Estimated by a model fitted to DFT

ML-estimated r2SCAN+rVV10 predicts that Ta₄N₅(001) with a CoPt(001) overlayer has a work of separation W_sep of 3.07 J/m².
ML-estimated r2SCAN+rVV10 predicts that Fm-3m DyH2(111) on Pm-3m SrHg(110) has a work of separation W_sep of 1.11 J/m².
ML-estimated r2SCAN+rVV10 predicts that Pm-3m Sr3SnO(100) on Pa-3 CuS2(100) has a work of separation W_sep of 2.02 J/m².
ML-estimated r2SCAN+rVV10 gives BeS(100) with a tetragonal HfO₂(100) overlayer a work of separation W_sep of 1.59 J/m².
ML-estimated r2SCAN+rVV10 predicts that P63/mmc Zr(0001) on R-3m NaN3(01-12) (remark: this method failed a lab check: work of separation) has a work of separation W_sep of 0.97 J/m².
ML-estimated r2SCAN+rVV10 gives CuPd(110) on top of MgSiN₂(100) (β-NaFeO2 structure) (remark: this method failed its lab check) a work of separation W_sep of 2.11 J/m².
ML-estimated r2SCAN+rVV10 predicts that cubic ZrO₂(111) with a WTe₂(001) overlayer (remark: this method failed a lab check: work of separation) has a work of separation W_sep of 0.43 J/m².
ML-estimated r2SCAN+rVV10 predicts that I-4 Ni3P(110) on Pm-3n Nb3Ge(110) has a work of separation W_sep of 4.3 J/m².
ML-estimated r2SCAN+rVV10 predicts that Fm-3m ScB12(111) on P63mc BeO(0001)A (remark: this method failed a lab check: work of separation) has a work of separation W_sep of 3.1 J/m².
ML-estimated r2SCAN+rVV10 gives SrMoO₄(001) with a ZrGe₂(010) overlayer (remark: this method failed a lab check: work of separation) a work of separation W_sep of 1.45 J/m².
ML-estimated r2SCAN+rVV10 gives P63/mmc WB2(0001) on P-3m1 CaMg2As2(0001) (remark: this method failed a lab check: work of separation) a work of separation W_sep of 1.86 J/m².
ML-estimated r2SCAN+rVV10 gives K₂HgO₂(001) with a V₂AlC(0001) overlayer (remark: this method failed a lab check: work of separation) a work of separation W_sep of 0.67 J/m².
ML-estimated r2SCAN+rVV10 predicts that Fd-3m LaRh2(110) on Pnma YAlO3(001) (remark: this method failed a lab check: work of separation) has a work of separation W_sep of 1.66 J/m².
ML-estimated r2SCAN+rVV10 gives I-4 Ni3P(110) on P63/mcm Y5Si3(10-10) a work of separation W_sep of 2.95 J/m².
ML-estimated r2SCAN+rVV10 gives Tl(101̄0) with a Co₂Si(100) overlayer a work of separation W_sep of 2.25 J/m².
ML-estimated r2SCAN+rVV10 gives YPt₂(111) with a K(110) overlayer a work of separation W_sep of 1.34 J/m².
ML-estimated r2SCAN+rVV10 predicts that F-43m NiMnSb(110) on Pa-3 CuS2(100) has a work of separation W_sep of 1.83 J/m².
ML-estimated r2SCAN+rVV10 predicts that FeBO₃(101̄4) with a tetragonal GeO₂(100) overlayer has a work of separation W_sep of 0.67 J/m².
ML-estimated r2SCAN+rVV10 predicts that La(111) on top of ZnGa₂O₄(001) (spinel structure) (remark: this method failed a lab check: a work of adhesion's change between two substrates) has a work of separation W_sep of 2.02 J/m².
ML-estimated r2SCAN+rVV10 gives P6/mmm ScB2(0001) on Fm-3m Pd(100) a work of separation W_sep of 5.38 J/m².
ML-estimated r2SCAN+rVV10 predicts that C2/m CuAl(001) on Fm-3m LiI(100) (remark: this method failed a lab check: work of separation) has a work of separation W_sep of 0.63 J/m².
ML-estimated r2SCAN+rVV10 gives Al₃Sc(111) on top of Li₃PO₄(110) (lithiophosphate structure) (remark: this method failed a lab check: a work of adhesion's change between two substrates) a work of separation W_sep of 0.61 J/m².
ML-estimated r2SCAN+rVV10 gives Mg₂Ge(110) with a LaMg(110) overlayer (remark: this method failed a lab check: work of separation) a work of separation W_sep of 1.59 J/m².
ML-estimated r2SCAN+rVV10 predicts that ZrGeO₄(112) with a Sb₂TeSe₂(0001) overlayer has a work of separation W_sep of 0.4 J/m².